Approximate values from a learned model for materials that may not exist.

tetragonal Ga₃₇Bi₃₄ in P4/nmm | ML-r2SCAN+rVV10 | volume per atom 26.2 Å3/atom